Machine-learning estimates, not calculations

rutile GeO2, +1 state of diffusing P interstitials
functional: surrogate r2SCAN
activation energy for migration: 1.69 eV

zinc-blende ZnSe, Ni substituting Zn and migrating via a Zn vacancy [0]
functional: ML-predicted HSE06
migration barrier: 1.5 eV

CaF2 in Fm-3m, mobile interstitial Se carrying total charge +2, fluorite-type
functional: estimated r2SCAN
activation energy for migration: 1.53 eV

Ga2O3, P_O–V_O pair carrying total charge +1, β-phase
functional: ML-r2SCAN
migration barrier: 2.43 eV

Y2O3 in Ia-3, +4 state of Hf interstitial, bixbyite
functional: surrogate r2SCAN
migration barrier: 2.15 eV

wurtzite GaN, Na(Ga) diffusing via V(Ga), q = -5
functional: estimated r2SCAN
migration barrier: 2.19 eV

zinc-blende ZnTe, +2 state of the O_Te-V_Te pair
functional: ML-predicted r2SCAN
migration barrier: 1.68 eV

bulk 2H-MoS2, diffusing Ca interstitials in the +2 charge state
functional: ML-predicted r2SCAN
kinetic barrier to long-range diffusion: 1.42 eV

Y3Al5O12 in Ia-3d, vacancy-mediated selenium diffusion, garnet, on O's site, paired with a vacancy of O, charge +2
functional: ML-r2SCAN
diffusion barrier: 2.27 eV

SiC in F-43m, Hf(Si) diffusing via V(Si) in the +2 charge state, 3C
functional: ML-predicted HSE06
long-range migration barrier: 5.95 eV

silicon, Ag_Si-V_Si pair [0]
functional: ML-predicted r2SCAN
migration barrier: 1.28 eV

zircon, ZrSiO4, vacancy-assisted Te on O sites (with V_O) with charge 0
functional: ML-r2SCAN
migration enthalpy: 3.89 eV

zinc-blende CdTe, +2 state of the C_Te-V_Te pair
functional: surrogate r2SCAN
activation energy for migration: 1.32 eV

LiTaO3 in R3c, Pt migration by the interstitial mechanism, rhombohedral, charge +2
functional: ML-r2SCAN
migration barrier: 1.95 eV

YOF, +1 state of interstitial Sb, rhombohedral
functional: ML-estimated HSE06
migration enthalpy: 1.41 eV

bulk 2H-WSe2, interstitial Sb atoms carrying total charge +3
functional: ML-predicted r2SCAN
energy barrier for diffusion (excluding formation): 1.57 eV